Neural-network predictions for real and hypothetical materials:

ML-r2SCAN meta-GGA predicts that rhombohedral CaYMg$_{17}$ (R3m) has a Fermi-level DOS including spin-orbit effects of 0.435 per eV per atom.
ML-r²SCAN+rVV10 gives orthorhombic Ho$_{2}$CdBi$_{4}$Te$_{10}$ (Pnma) an electron effective mass for density of states calculations of 0.62 m0.